crystal	space group	system	functional	remark	result
CuGaSeTe	I2<sub>1</sub>2<sub>1</sub>2<sub>1</sub>, #24	-	ML-TASK	-	estimated band gap 1.08 eV
Pb<sub>3</sub>CdS<sub>4</sub>	Pm-3m, #221	lead–sulfur anti-site defect pair, charge: 0	ML-r²SCAN+rVV10	-	energy to exchange two nearby atoms 3.21 eV
β-AlIn<sub>0.25</sub>Ga<sub>0.75</sub>O<sub>3</sub>/β-AlGaO<sub>3</sub> heterojunction on β-Al<sub>0.75</sub>Ga<sub>1.25</sub>O<sub>3</sub>(001)	-	-	an ML model of a dielectric-dependent hybrid + SOC	this method failed a lab check	electron barrier from the first layer into the second 0.44 eV
melt-quenched amorphous Ge<sub>10</sub>Si<sub>5</sub>As<sub>47</sub>Sb<sub>38</sub> (at.%)	-	-	ML-r2SCAN	a learned potential made the glass	static dielectric constant 25.8
Zn(0001) on Sr2TiO4(001) (K2NiF4 structure)	-	-	ML-r²SCAN+rVV10 with HSE06 band edges	-	electron barrier 0.60 eV
alpha-PbO2-type magnesium difluoride (111)	-	-	ML-r2SCAN	-	surface energy 0.86 J/m2
Cu<sub>2</sub>CdGeSe<sub>2</sub>Te<sub>2</sub>	Fmm2, #42	Mg<sub>Cu</sub> defect	ML-HSE06	further charges may be stable	transition level above valence band (+1/0) 0.65 eV
FrTaTeO<sub>6</sub>	P-31c, #163	-	ML-r2SCAN	without LO-TO splitting	top optical phonon 758 cm-1
HgS	P3221	Li on Hg's site, in the growth that favours it most	ML-r²SCAN+rVV10 with HSE06 band edges	further charges may be stable	formation energy with Fermi level in mid gap 0.49 eV
PbSn<sub>0.5</sub>Ti<sub>0.5</sub>O<sub>3</sub>/PbSnO<sub>3</sub> heterojunction on Ba<sub>0.5</sub>Pb<sub>0.5</sub>SnO<sub>3</sub>(001)	-	-	an ML model of a dielectric-dependent hybrid + SOC	this method failed a lab check	hole barrier from the first layer into the second 0.21 eV
MoRh<sub>6</sub>Ir<sub>2</sub> (101)	C2/m, #12	-	ML-r2SCAN	-	surface energy 2.64 J/m2
RbMnInI<sub>4</sub>	P2<sub>1</sub>/m, #11	-	ML-r²SCAN+U+rVV10	-	mean electron mass 1.08 m_e
PrMg<sub>2</sub>B<sub>2</sub>C	I4/mmm, #139	-	ML-r2SCAN	-	plasma frequency 4.36 eV
melt-quenched amorphous W<sub>44</sub>B<sub>56</sub> (at.%)	-	-	ML-r2SCAN	a learned potential made the glass	formation energy -0.01 eV/atom
Sc<sub>7</sub>ZrNb<sub>2</sub>N<sub>10</sub>	R-3m, #166	-	ML-r2SCAN	-	bulk modulus 242 GPa
Cu3AgBiTe4	P63mc	-	ML-PBEsol	-	shear modulus 12.5 GPa
AgIn<sub>2</sub>Se<sub>3</sub>I	Cm, #8	-	ML-r²SCAN+rVV10	-	hole mass 0.71 m_e
amorphous La37Y32Sb31 oxide	-	-	an ML model of a learned potential	-	density 5.28 g/cm³
Zr<sub>4</sub>CuP	P4/mcc, #124	-	ML-r2SCAN	-	bulk modulus 125 GPa
Rb<sub>2</sub>NbCl<sub>4</sub>Br<sub>2</sub>	I4/mmm, #139	-	ML-r²SCAN+rVV10	-	energy of formation -1.86 eV/atom
amorphous Si<sub>0.7</sub>Al<sub>0.3</sub>O<sub>1.85</sub> deposited on 1L WSe<sub>2</sub>	-	-	ML-r²SCAN with hybrid band edges	a learned potential made the glass; this method failed a lab check	electron barrier 1.98 eV
monolayer WS2 on Mg(10-10)	-	-	ML-r²SCAN+rVV10 with HSE06 band edges	this method failed a lab check	electron barrier 0.39 eV
MgZnTeSe	R3m	K on Zn's site, in the growth that favours it most	ML-r²SCAN+rVV10 with HSE06 band edges	further charges may be stable	formation energy with Fermi level in mid gap 1.61 eV
Pd<sub>2</sub>Ge/Si(100), with interfacial O	-	-	ML-r2SCAN	-	interface energy -0.13 J/m²